Estimates, from a fitted model

# ML-estimated elastic constant C11 [GPa]; ML-estimated volume per atom [Å³/atom]
manganese tantalum lead oxide MnTa2Pb3O9 | 168, 13.72
O0.8Ni6.32W0.836Te0.044 | 302, 11.11
yttrium manganese oxide Y2MnO4 | 204, 13.93
Y0.03Yb0.97 intermetallic | 26.2, 41.0
ZrSnPt2 intermetallic | 194, 17.77
TiC0.2402N0.7208 | 591, 9.77
platinum germanide PtGe3 (space group I4/mmm, tetragonal) | 167, 17.67
Ba2Sb3Pd2In3F30 | 53, 15.39
AlNbTa intermetallic | 307, 17.02
Nb0.6656Fe0.1664Ga2 intermetallic | 217, 15.95
Fe9Au31 (space group P4/m) | 170, 16.03
Nd2Ge2O7 (neodymium pyrogermanate) | 207, 13.26
GaB3S3F24 | 20.3, 13.59
Ba0.4Eu0.6 intermetallic | 18.8, 52.2
SiC2I5 | 16.4, 35.6
Sr2TeSe | 84, 33.4
Ba3FeSb2O9 (space group P63/mmc) | 178, 14.29
Co1.7Pt0.3 intermetallic | 294, 11.77
Cs2AgTbF6 | 78, 19.39
potassium lithium palladium chloride K2LiPdCl5 | 28.5, 25.0
SmCu2PO6 | 149, 11.82
Mo3Sb6.8Te0.2 | 180, 22.1
SrPO3 | 102, 14.72
aluminum palladium platinum oxide Al2Pd0.99Pt0.01O4 (space group I-42d, tetragonal) | 324, 10.13